README: all listed values are machine-learned estimates of what the stated method would give and should not be cited as calculations or measurements. Some random noise has been added.

For a system consisting of the Ti_Ga substitutional defect next to Pt occupying one Ga site in InGaAs2 (P-4m2), the ML-HSE06 pair dissociation energy (energy needed to split the neutral pair into isolated neutral defects) is about 0.3 eV.
Question: For Sn(100) in contact with AlF3(01-12) (rhombohedral trifluoride structure) across an interface containing F at 6.2 atoms per nm² (remark: this method failed a lab check: a work of adhesion's change between two substrates), what is the relaxed film-substrate work of separation in ML-r2SCAN+rVV10? Answer: 1.0 J/m².
Method: ML-r2SCAN+rVV10; property: relaxed interfacial work of separation; structure: the Au(111)/ζ-Fe2N-type W2C(111) stack with 1.2e15 atoms/cm² of Cl between the layers (remark: this method has passed no lab check, and failed one on pairs that react); value: 0.6 J/m².
Here the pairwise binding energy for the O monovacancy next to the B_Hf substitutional defect in HfZrO4 (remark: all defects neutral) is given by ML-HSE06 as 3.9 eV.
Entry for Cu(111)/TiSi-ended Mn5Si3-type Ti5Si3(0001) with 8.4e14 atoms/cm² of C between film and substrate (remark: not checked against measurements): ML-r2SCAN work of separation (relaxed separated slabs minus the joined interface, per unit area, with the impurity on its preferred side) = 2.2 J/m2.
We report the ML-HSE06 pairing energy (isolated neutral defects minus neutral pair, positive if bound) for a complex of As on the S sublattice and the B-on-W substitution at nearest-neighbour separation in bulk 2H-WS2 as 0.7 eV.
For an interface between Hf5Ge3 and SiGe(110) containing the Bi_Si substitutional defect (remark: an idealized interface), we find the ML-r2SCAN dopant segregation energy (best interface site relative to the semiconductor interior, negative if the interface is preferred) to be -1.23 eV.
If you need the interface segregation energy for a substitutional Se atom at the interface of Si(001) with an overlayer of RhSi (remark: an idealized interface), ML-r2SCAN gives about -2.1 eV.
Question: For Sn on the W sublattice immediately neighbouring an added W atom on top of the layer in monolayer WS2, what is the pair dissociation energy (energy needed to split the neutral pair into isolated neutral defects) in ML-HSE06? Answer: about 5.31 eV.
ML-r2SCAN puts the work of adhesion (energy per area to part the interface into relaxed surfaces, leaving the impurity where the energy is lower) for Cu(111) on rutile-type RuO2(110) with 7.7 C atoms per square nanometre between them (remark: not checked against measurements) at 1.62 J/m2.
